compound; space group; case; method; remark; result
non-crystalline aluminum zirconium lutetium scandium oxide (Zr/(Al+Zr+Lu+Sc) = 0.21, Lu/(Al+Zr+Lu+Sc) = 0.21, Sc/(Al+Zr+Lu+Sc) = 0.09); -; -; ML-r2SCAN+rVV10; a learned potential made the glass; E 135 GPa
Hf15O32Ti; #160; at a temperature of 300 K; ML-DFT-r2SCAN; -; kL (no isotope scattering) 3.6 W m-1 K-1
Na3Sn2ClF6; R-3c; -; ML-DFT-r2SCAN; without LO-TO splitting; maximum zone-center phonon frequency (no LO-TO splitting) 488 cm-1
B2Mo2Zn; #127; (100) surface plane; an ML model of the study of adsorption in HSE06 (starting from r2SCAN+rVV10's structures); -; HSE06-calculated sulfur adsorption energy ΔE_S -2.62 eV
Mg3Pd4Y; #123; -; ML-DFT-r2SCAN; -; Drude plasma energy ħΩ_p 5.63 eV
BiOCl monolayer in contact with NiAl(110); -; -; ML-r2SCAN+rVV10 with HSE06 band edges; this method failed a lab check; electron injection barrier -0.01 eV
KHgC3SN3O2; P-1; -; ML-GW (G₀W₀@r2SCAN); -; estimated band gap 5.31 eV
Ga4SiC4; Pmmn; -; ML-DD-r2SCANH; -; estimated band gap 1.59 eV
AgGaHg2S4; #121; Ga_Hg center; ML-r2SCAN with HSE06 band edges; further charges may be stable; (0/+1) level relative to the valence band maximum 1.18 eV
CoAl(110)/Pb-ended PbTiO3(100) (tetragonal perovskite structure) interface; -; -; ML-r2SCAN+rVV10 with HSE06 band edges; -; electron injection barrier 1.13 eV
IrV; #51; -; ML-r2SCAN, from the Fermi surface; -; mean intraband plasma frequency 3.93 eV
TaPd3 on Si(110), with segregated B; -; -; ML-DFT-r2SCAN; -; interfacial energy per unit area (γ_int) 0.33 J m-2
CdIn2Na3Pd; #66; -; ML-DFT-r2SCAN; -; shear modulus of elasticity 14.9 GPa
a-HfO2 with a Ga3Au metal gate; -; -; ML-DFT-r2SCAN; "a learned potential made the glass; this method failed a lab check"; effective work function of the metal on the dielectric 3.85 eV
C12H10Cl3N2Ge; #2; (001) surface plane, from the bulk band edges; ML-DFT-HSE06; -; IP 6.33 eV
Be4O10Ti3; #42; O_i center, at the allowed chemical potentials that minimize its formation energy; ML-r2SCAN with HSE06 band edges; further charges may be stable; formation energy with the Fermi level at midgap 2.59 eV